Estimates, from a fitted model

For each compound: ML-estimated θ_D [K]; ML-estimated enthalpy of formation [eV/atom]; ML-estimated bulk modulus K [GPa]; ML-estimated linear thermal expansion coefficient [10⁻⁶/K]
Ge₀.₁₁TePb₀.₈₉: 170 -0.34 41 20.7
Cl₅Mg₂O₆: 270 -0.99 18 29.6
Ir₀.₂₅Rh₀.₇₅W intermetallic: 390 -0.23 310 6.5
V₀.₃₇Nb₀.₆₃ intermetallic: 290 -0.04 170 7.9
Tb₂Sc intermetallic: 200 -0.09 44 10.2
LaCeDyErTmNi5: 200 -0.40 68 12.8
Ca₃NiBiO₆ (calcium nickel bismuth oxide): 400 -2.37 120 13.1
Zn₂Rb₃PO₆: 290 -2.21 54 18.0
CaAs₃Os₄: 270 -0.22 170 8.6
La₃Er₂Co₂Cl₃ (lanthanum erbium cobalt chloride): 220 -1.29 54 13.9
Cd₀.₈₃Mn₀.₁₇Se (cadmium manganese selenide): 180 -0.72 51 4.9
AlSn₂As₅ (aluminum tin arsenide): 250 -0.19 52 12.4
HoZnGa intermetallic: 330 -0.60 79 13.8
LiCdSiAgTe₄ (I4̄): 170 -0.42 37 9.3
Zr₂₀.₄Ru₅.₇Si₀.₀₅Ge₃.₈₅ (P4₂/mnm): 320 -0.62 130 9.2
Fe₀.₄Be₀.₆As₂ (iron beryllium arsenide) (Pnnm): 480 -0.26 110 11.0
LaAg2B2: 300 -0.23 100 10.5
Sc₀.₉₄₆Al₈Fe₁.₁₈₀₂Ni₂.₇₅₃₈ intermetallic: 530 -0.51 120 13.0
TlNi₃ intermetallic: 250 0.07 140 14.0
BeSb (beryllium antimonide): 360 -0.03 71 9.9
Ti₃Ge (titanium germanide): 380 -0.48 120 10.9
SiTe₀.₂Se₁.₈: 150 -0.53 15 15.2
Te₂AuF: 160 -0.55 45 18.5
SnS₁.₉Se₀.₁: 230 -0.52 31 11.2
PrBaNiO4 (I4/mmm): 350 -2.65 120 13.1
ZrMnTa: 290 -0.13 160 8.1
SrGeN₂: 400 -0.79 120 8.5
GeSb₂S₃.₇₆O₀.₂₄: 220 -0.35 26 16.0
Ag₂Sb₂Sn: 160 -0.02 56 19.9
Rh₁.₀₈Se₀.₁Al₀.₉: 430 -1.00 200 10.6
Fe₂LuB₂N (I4/mmm): 470 -0.75 200 9.4
MgPd₁.₁₈₇₅Zn₀.₀₆₂₅Sb (magnesium palladium zinc antimonide): 280 -0.64 90 14.7